# A fitted model's guesses for real and hypothetical materials (not simulated directly)

[ML-r2SCAN+U and PBEsol+U] Ca₂NiO₂ (C2/c, no. 15): frequency of the strongest IR mode = 443 cm^-1
[ML-r2SCAN] ZnHfN2 (I41/amd): frequency of the strongest IR mode = 260 cm^-1
[ML-r2SCAN] Sr₂BiVO₆ (Cmc2₁, no. 36): frequency of the strongest IR mode = 689 cm^-1
[ML-r2SCAN] CaB₂C₂ (Pnnm, no. 58): frequency of the strongest IR mode = 1081 cm^-1